## RhAlSiO4 in R3c
ML-r2SCAN results
electronic permittivity: 4.34